None of the values below was calculated or measured; each is a machine-learned estimate of what the named method would yield. Some random noise has been added.

[surrogate r2SCAN] The work of separation (relaxed separated slabs minus the joined interface, per unit area, with the impurity on its preferred side) for Cd(0001) bonded to B-ended aluminium diboride-type NbB2(0001) with 5.2 S atoms per square nanometre in between (remark: not checked against measurements) is 0.3 J/m2.
The surrogate HSE06 neutral binding energy (referenced to the two isolated neutral defects, positive if pairing is favoured) for the first-neighbour pair formed by Ta occupying one Si site and vanadium at an interstitial site in SiGe, ordered as zinc blende (the real alloy is random) is about 2.6 eV.
For reference, the surrogate r2SCAN dopant segregation energy (positive if the dopant prefers the semiconductor interior to every interface site) for an interface between Nb and Ge(111) containing an interstitial F atom (remark: an idealized interface) is about -1.73 eV.
If you need the segregation energy (energy change on moving the dopant from inside the semiconductor to its most stable interface site) for an interface between YSb (rock salt) and Ge(001) containing an extra C atom between lattice sites (remark: an idealized interface), surrogate r2SCAN gives -2.3 eV.
As for the NiAl(110)/TaB(111) (CrB structure) boundary decorated with 9.0 atoms of B per square nanometre (remark: this method has passed no lab check, and failed one on pairs that react), the relaxed work of adhesion with surrogate r2SCAN+rVV10 comes out at 3.5 J/m².
Within the surrogate r2SCAN+rVV10 approximation, the interfacial work of separation (both surfaces relaxed, impurity retained by the one that binds it more strongly) for TiN(001) on CoSi(110) (FeSi structure) with 9.2 atoms/nm² of O between them (remark: this method has passed no lab check, and failed one on pairs that react) takes the value about 1.9 J/m².
